The numbers that follow are not calculations or measurements: all are machine-learned estimates of what the specified method would give. Some random noise has been added.

The predicted relaxed separation energy per unit area for CuAu(101) bonded to Hf-terminated HfB2(0001) (aluminium diboride structure) with 2/3 ML of O in between (remark: this method has passed no lab check, and failed one on pairs that react), using estimated r2SCAN+rVV10, is 0.4 J/m2.
At the estimated r2SCAN+rVV10 level, the relaxed interfacial work of separation for Sb(0001) on TiSi(210) (FeB structure) with 10.3 atoms of S per square nanometre between them (remark: this method has passed no lab check, and failed one on pairs that react) is about 0.4 J/m2.
For the Sb(0001)-on-TiSi2(111) (C54 structure) interface carrying H at a coverage of 3/4 ML (remark: this method has passed no lab check, and failed one on pairs that react), the estimated r2SCAN+rVV10 separation energy per unit area (after relaxation, impurity kept on the side that minimizes the energy) is 0.6 J/m2.
In the estimated r²SCAN description of the Sn(100)/SrO(110) (rock salt structure) boundary decorated with Zr at a coverage of 0.83 ML (remark: not checked against measurements), the interfacial work of separation (both surfaces relaxed, impurity retained by the one that binds it more strongly) is about 1.50 J/m2.
We consider the Pb(111)/NaCl(110) (rock salt structure) stack with a sheet density of 1.0e15 S atoms per cm² between the layers (remark: not checked against measurements), for which the estimated r²SCAN separation energy per unit area (after relaxation, impurity kept on the side that minimizes the energy) is 0.2 J/m2.
Density functional theory with estimated r²SCAN puts the interfacial work of separation (both surfaces relaxed, impurity retained by the one that binds it more strongly) for Mo2N(001) (anti-anatase structure) coated with CuPd(110), with B at a dose of 8.3e14 cm^-2 at the boundary (remark: not checked against measurements) at 2.64 J/m2.
In the estimated r2SCAN+rVV10 description of the interface between Rh(111) and LaScO3(001) (orthorhombic perovskite structure) containing 1/4 ML of O (remark: this method failed a lab check: a work of adhesion's change between two substrates), the work of separation (relaxed, with the impurity staying on whichever surface gives the lower energy) is 1.79 J/m2.
If you need the relaxed separation energy per unit area for the Ni(001)-on-N-terminated TaN(11-21) (ε-TaN structure) interface carrying O at 5.7 atoms per nm² (remark: this method has passed no lab check, and failed one on pairs that react), estimated r2SCAN+rVV10 gives 2.1 J/m2.
What does estimated r2SCAN+rVV10 give for the relaxed separation work (lower of the values for leaving the impurity on the film or on the substrate) of Au(111) bonded to BaWO4(001) (scheelite structure) with a sheet density of 7.4e14 B atoms per cm² in between (remark: this method failed a lab check: a work of adhesion's change between two substrates)? 1.3 J/m2.
Going by estimated r2SCAN+rVV10, the work of separation (relaxed, with the impurity staying on whichever surface gives the lower energy) for an interface holding 7.2 atoms of N per square nanometre between Y(0001) and Ta2C(01-11) (anti-CdI2 structure) (remark: this method has passed no lab check, and failed one on pairs that react) should be 2.8 J/m2.
The relaxed separation work (lower of the values for leaving the impurity on the film or on the substrate) obtained with estimated r2SCAN+rVV10 for YF3(010) (β-YF3 structure) covered first with F at 9.0 atoms per nm² and then with TiAl(101) (remark: this method failed a lab check: a work of adhesion's change between two substrates) is 0.3 J/m2.
Using estimated r2SCAN+rVV10, we find that the relaxed film-substrate work of separation for a film of W(110) on Ta-terminated TaN(10-12) (tungsten carbide structure) with B impurities at 3.5e14 cm⁻² at the interface (remark: this method has passed no lab check, and failed one on pairs that react) is about 5.5 J/m2.
Within the estimated r2SCAN+rVV10 approximation, the relaxed work of separation for the Pt(001)/O-terminated PdCoO2(0001) (delafossite structure) stack with B at a coverage of 0.55 ML between the layers (remark: this method has passed no lab check, and failed one on pairs that react) takes the value about 3.2 J/m2.
The value we adopt for the estimated r²SCAN work of separation after relaxation of Ta2C(0001) (anti-CdI2 structure) coated with Nb(110), with Cl at 0.91 monolayer coverage at the boundary (remark: not checked against measurements) is 1.21 J/m2.
At the estimated r2SCAN+rVV10 level, the work of adhesion (energy per area to part the interface into relaxed surfaces, leaving the impurity where the energy is lower) for a film of Ni(111) on Al2O3(100) (β-gallia structure) with a sheet density of 6.1e14 F atoms per cm² at the interface (remark: this method failed a lab check: a work of adhesion's change between two substrates) is 0.6 J/m2.
